Machine-learning estimates, not calculations

zinc-blende GaAs (space group F4̄3m), Sn_{Ga}–La_{Ga} pair | estimated HSE06 | association energy (> 0 is attractive) for La_{Ga} (q = 0) + Sn_{Ga} (q = +1) -> (La_{Ga}-Sn_{Ga}) (q = +1) -0.01 eV